C8H8IHfO2 (P-1)
functional: ML-r2SCAN+rVV10
formation energy: -0.4 eV per atom

Mn2Be3Sb4 (Pmm2)
functional: ML-r2SCAN+rVV10
predicted band gap: 0.0 eV

ZnGeAsP (Cc), phosphorus vacancy
functional: ML-r2SCAN with HSE06 band edges
remark: further charges may be stable
transition level above valence band (0/-1): 0.6 eV

Lu0.8Hf0.2O1.6 on a 1L MoTe2 substrate
functional: ML-r2SCAN with hybrid band edges
remark: a learned potential made the glass; this method failed a lab check
electron barrier: 2.5 eV

NbLa2O5 (I4/m), (130) surface plane
functional: ML-r2SCAN meta-GGA
ionization energy: 4.6 eV

Zr9SiIN13 (P63/mcm), (11-20) surface plane, from the bulk band edges
functional: ML-r2SCAN meta-GGA
ionization energy: 4.0 eV

junction between PbTiO3 and LaScO3 grown on PrScO3(001)
functional: an ML model of a dielectric-dependent hybrid + SOC
remark: this method failed a lab check
electron barrier from the first layer into the second: 2.8 eV

Ni3Zn2O8 (I-4)
functional: ML-r2SCAN+U
electron effective mass: 1.6 electron masses